Estimated by a model fitted to DFT

niobium (110) bonded to calcium hexaboride-structured yttrium hexaboride (111) | ML-predicted r2SCAN+rVV10 (remark: this method has passed no lab check, and failed one on pairs that react) | work of separation 3.77 J/m²
V3B4 (001)/barium calcium tungstate (001) | ML-predicted r2SCAN+rVV10 (remark: this method failed a lab check: work of separation) | work of separation 3.94 J/m²
palladium (001) bonded to lithium niobate-structured lithium tantalate (11−20) | ML-predicted r2SCAN+rVV10 (remark: this method failed a lab check: a work of adhesion's change between two substrates) | work of separation 1.12 J/m²
CsS (010)/silica (101) [I-42d] | ML-predicted r2SCAN+rVV10 | work of separation 1.74 J/m²
β-MoTe2 (001)/Ti3Se4 (10-10) | ML-predicted r2SCAN+rVV10 | work of separation 0.92 J/m²
SRO (100)/VRh3 (100) | ML-predicted r2SCAN+rVV10 | work of separation 3.36 J/m²
CuAu (001)/TaNi3 (010) | ML-predicted r2SCAN+rVV10 | work of separation 4.26 J/m²
Pm-3m ScPt(110) on Pm-3m ZrRu(100) | ML-predicted r2SCAN+rVV10 | work of separation 3.89 J/m²
yttrium orthoaluminate (100)/indium arsenide (110) | ML-predicted r2SCAN+rVV10 | work of separation 0.61 J/m²
titanium hydride (112)/cadmium tin arsenide (101) | ML-predicted r2SCAN+rVV10 (remark: this method failed a lab check: work of separation) | work of separation 1.05 J/m²
iron platinum (001)/HfRu (110) | ML-predicted r2SCAN+rVV10 | work of separation 4.87 J/m²
hafnium triselenide (001)/Bi2Te2S (0001) | ML-predicted r2SCAN+rVV10 | work of separation 0.31 J/m²
P63/mmc Co(0001) on P4mm BaTiO3(100) | ML-predicted r2SCAN+rVV10 (remark: this method failed a lab check: work of separation) | work of separation 1.66 J/m²
copper disulfide (100)/YGe3 (010) | ML-predicted r2SCAN+rVV10 | work of separation 2.44 J/m²
tin (101)/Pd3S (001) | ML-predicted r2SCAN+rVV10 | work of separation 2.67 J/m²
YIr2 (100)/Ge2ON2 (110) | ML-predicted r2SCAN+rVV10 (remark: this method failed a lab check: work of separation) | work of separation 3.75 J/m²